| compound | symmetry | case | method | remark | result |
|---|---|---|---|---|---|
| CsFrTe | No. 62 | (101) surface plane | ML-r2SCAN | - | ionisation energy 2.87 eV |
| BeRu electrode on a-ZrO2 | - | - | ML-r2SCAN | a learned potential made the glass; this method failed a lab check | EWF 4.17 eV |
| BIr3Pa | No. 221 | (221) surface plane | ML-r²SCAN+rVV10 | - | WF 4.33 eV |
| Bi2CaO27PdRe6 | No. 1 | - | ML-r2SCAN | without LO-TO splitting | highest-frequency Γ mode without LO–TO splitting 1050 cm-1 |
| glassy Ti0.5Hf0.34Al0.16O1.92 | - | - | ML-r²SCAN+rVV10 | a learned potential made the glass | energy of formation from the elements -3.43 eV atom⁻¹ |
| Ag2CdGa2Se8Zn3 | No. 1 | - | ML-HSE06 | - | predicted energy gap 1.85 eV |
| β-Ga2O3/β-(Al0.75Ga0.25)2O3, pseudomorphic on β-Ga2O3(010) | - | - | an ML model of a dielectric-dependent hybrid with spin–orbit coupling | this method failed a lab check | valence-band edge of the first layer above that of the second layer 0.13 eV |
| AlMnNiPt | No. 8 | - | ML-r2SCAN | - | shear modulus 59 GPa |